At the ML-RPBE level, the (103) surface of Sc2TiTaN4 (P4/mmm) shows a RPBE-calculated oxygen adsorption energy ΔE_O* of -1.13 eV.

At the ML model of the study of adsorption in HSE06 (starting from r²SCAN's structures) level, the (001) orthorhombic ordered NbW1.5Mo0.5 surface (No. 74) shows a HSE06-calculated hydrogen adsorption energy ΔE_H of -1.04 eV.

According to ML-RPBE, the (041) surface of orthorhombic VFe3Au2 intermetallic (No. 65) has a RPBE-calculated oxygen adsorption energy ΔE_O* of -1.02 eV.

According to an ML model of the study of adsorption in HSE06+D4 (starting from r²SCAN's structures), the (10-12) surface of hexagonal PdRhW intermetallic (No. 194) has an energy of adsorption of nitrogen from D4-corrected HSE06 of -1.54 eV.

According to an ML model of the study of adsorption in HSE06 (starting from r²SCAN's structures), the (2-1-13) rhombohedral ordered Al0.3In0.7As surface (No. 148) has an adsorption energy E_ads of CO calculated with the HSE06 hybrid functional of -0.46 eV.

According to ML-RPBE, the (110) orthorhombic Th5GeS4 surface (No. 71) has a RPBE-calculated hydrogen adsorption energy ΔE_H* of -0.35 eV.

According to ML-DFT-r2SCAN, the (211) surface of cubic niobium gallium germanide (Nb12GaGe3) (No. 202) has an adsorption energy E_ads of H at the r2SCAN level of -1.18 eV.

At the ML-DFT-r2SCAN level, the (1-21) surface of Co13Rh2 (P-1) shows an adsorption energy E_ads of H at the r2SCAN level of -0.62 eV.

At the ML-RPBE level, the (31-1) surface of monoclinic niobium iron carbide (Nb2Fe2C3) (No. 12) shows a RPBE-calculated oxygen adsorption energy ΔE_O* of -0.42 eV.

At the ML model of the study of adsorption in HSE06+D4 (starting from r²SCAN's structures) level, the (10-11) hexagonal Na6Li3TaSe9S3 surface (No. 176) shows an energy of adsorption of sulfur from D4-corrected HSE06 of -0.04 eV.

At the ML-RPBE level, the (041) surface of Ti3CrC4 (Cmmm) shows a RPBE-calculated carbon adsorption energy ΔE_C* of 2.58 eV.

According to ML-RPBE, the (100) surface of tetragonal lanthanum bismuth selenide (LaBiSe) (No. 129) has a RPBE-calculated hydrogen adsorption energy ΔE_H* of 0.33 eV.

According to ML-DFT-r2SCAN, the (0001) surface of hexagonal nickel trialuminide (NiAl3) (No. 194) has an adsorption energy E_ads of N at the r2SCAN level of -1.18 eV.

At the ML model of the study of adsorption in HSE06+D4 (starting from r²SCAN+rVV10's structures) level, the (121) surface of C12H10BiCl3N2 (P-1) shows an energy of adsorption of hydrogen from D4-corrected HSE06 of 0.52 eV.

According to an ML model of the study of adsorption in HSE06+D4 (starting from r²SCAN's structures), the (0001) hexagonal V2AsB surface (No. 194) has an energy of adsorption of chlorine from D4-corrected HSE06 of -2.52 eV.

At the ML-DFT-r2SCAN level, the (210) surface of orthorhombic niobium cobalt silicide (NbCoSi) (No. 62) shows an adsorption energy E_ads of Cl at the r2SCAN level of -1.91 eV.